Estimates, from a fitted model

Columns: ML-estimated melting point T_m [K]; ML-estimated average atomic volume [Å³]
Sn3SbTeI6Br, 568 38.0
KCdFeBr6, 668 31.6
Be0.3Zn2.7As2, 1274 19.67
LuS1.01O0.0138Ga0.0012, 2503 19.03
PO2, 613 13.53
LiAl(CN)4, 502 19.19
Na2TbCl5, 834 25.1
Gd2MnO4, 2122 14.00
RbCeAs2S6, 995 26.1
Ag1.9K0.1Cr2O7, 793 13.91
Cl3SeV, 501 24.4
Ta4S5, 1911 18.47
Ca1.5Y2.5Bi3, 1856 30.3
Yb6Ru6W2O27, 1780 11.68
Na3Bi2, 784 30.7
SiZn, 777 17.01